Predictions of a model fitted to DFT for possibly hypothetical materials.

[ML-r²SCAN] SrCrRhP2 (I-4m2): predicted band gap E_g = 0.00 eV
[ML-r²SCAN] CoCsSe₂ (Cmcm, no. 63): predicted band gap E_g = 0.57 eV
[ML-r2SCAN+U] SrMoSi₂O₈ (P1, no. 1): predicted band gap E_g = 2.94 eV
[ML-r²SCAN] Pd₃FeLi₂ (Cmmm, no. 65): predicted band gap E_g = 0.00 eV
[ML-r²SCAN] PdHfH (P4/nmm, no. 129): predicted band gap E_g = 0.00 eV
[ML-r2SCAN+U+rVV10] MnScIrO6 (P-31c): predicted band gap E_g = 0.00 eV
[ML-r2SCAN+rVV10] Rb2BaPa2S7 (I4/mmm): predicted band gap E_g = 1.58 eV
[ML-r²SCAN] Au₄Pt₅Ga₂₂La₈ (Pm, no. 6): predicted band gap E_g = 0.00 eV
[ML-r²SCAN] LaMgNi6 (P4/mmm): predicted band gap E_g = 0.00 eV
[ML-r2SCAN+rVV10] WIn₂Te₂ (Pmm2, no. 25): predicted band gap E_g = 0.00 eV
[ML-r²SCAN] Ga₅Mn₂La (I4/mmm, no. 139): predicted band gap E_g = 0.00 eV
[ML-r²SCAN] OsRePrSi₂ (I4̄m2, no. 119) (remark: 4f levels left out): predicted band gap E_g = 0.00 eV